Predictions of a model fitted to DFT for materials that may not exist.

ML-r²SCAN+rVV10 run on LaY4Se6 (Cmcm) finished: free-carrier plasma frequency = 2.84 eV
ML-r²SCAN+rVV10 run on Fe3S5Tl (C2/m) finished: bulk elastic modulus = 29.0 GPa
ML-r²SCAN+rVV10 run on As4S8Si (I-4) finished: estimated energy gap = 2.03 eV
ML-DFT (r2SCAN) run on AuPt4Ti (F-43m) finished: modulus of rigidity (G) = 89 GPa